Surrogate-model predictions

Crystal & Method & Remark & Work of separation [J m⁻²] \\
\hline
xenotime TbPO4(110) with a cubic NdB6(111) overlayer & ML-predicted r2SCAN+rVV10 & this method failed a lab check: work of separation & 1.25 \\
rhombohedral Sr2NBr(0001) with a tetragonal YSi2(001) overlayer & ML-predicted r2SCAN+rVV10 & this method failed a lab check: work of separation & 0.31 \\